Surrogate-model predictions

baddeleyite-type hafnium oxide, Li_i–W_Hf center by estimated HSE06 -> binding energy (positive if they attract) (W_Hf(+1) + Li_i(+1) → W_Hf–Li_i(+2)) -0.05 eV
fluorite-type nickel disilicide, C–vacancy pair moving on the Si sublattice by estimated r2SCAN -> migration barrier 1.63 eV
magnesium oxide (MgO) (space group Fm-3m), N_i–Hf_Mg center by ML-estimated HSE06 -> binding energy (positive if they attract) (Hf_Mg(+2) + N_i(-1) → Hf_Mg–N_i(+1)) 1.7 eV
CuAu-I ordered InGaAs2 (space group P-4m2), Si_In–Mg_In center, an ordered alloy by ML-HSE06 -> binding energy (positive if they attract) (Fermi level at the valence band's top) 0.27 eV
4H-silicon carbide (space group P63mc), interstitial vanadium atom neighboring a Sc-on-Si substitution by ML-estimated HSE06 (remark: shallow levels aren't counted) -> transition level above valence band (+2/+1) 1.04 eV
wurtzite gallium nitride (space group P63mc), P_N–K_Ga center by estimated HSE06 (remark: shallow levels aren't counted) -> transition level above valence band (+2/0) 0.79 eV
zirconium silicate (ZrSiO4) (space group I41/amd), La_Zr–Hf_Si center by ML-predicted HSE06 -> binding energy (positive if they attract) (Hf_Si(+1) + La_Zr(0) → Hf_Si–La_Zr(+1)) 0.16 eV
zinc-blende SiGe, Pt_Ge–C_Si center, an ordered alloy by ML-estimated HSE06 -> binding energy (positive if they attract) (C_Si(0) + Pt_Ge(-1) → C_Si–Pt_Ge(-1)) 0.43 eV
tetragonal SrTiO3 (space group I4/mcm), Be on Ti's site next to Zr on Sr's site by surrogate HSE06 (remark: shallow levels aren't counted) -> transition level above valence band (+2/0) 0.82 eV
calcium fluoride (CaF2) (space group Fm-3m), H_i–Se_F center by ML-predicted HSE06 (remark: shallow levels aren't counted) -> transition level above valence band (+2/+1) 2.67 eV
cubic scandium oxide (space group Ia-3), Co_i–Be_Sc center by ML-predicted HSE06 (remark: shallow levels aren't counted) -> transition level above valence band (-1/-2) 5.46 eV
zinc-blende CdTe (space group F-43m), W on Cd's site next to interstitial Cu by ML-predicted HSE06 -> binding energy (positive if they attract) (W_Cd(+1) + Cu_i(+1) → W_Cd–Cu_i(+2)) -0.15 eV